Estimated by a model fitted to DFT

Crystal  Case  Method  Association energy ((Te<sub>C</sub>-vanadium<sub>i</sub>)<sup>•••</sup> from Te<sub>C</sub><sup>••</sup> + vanadium<sub>i</sub><sup>•</sup>, positive means attraction) [eV]
4H-SiC  vanadium at an interstitial site next to a Te atom occupying a C lattice site  ML-predicted HSE06  -0.46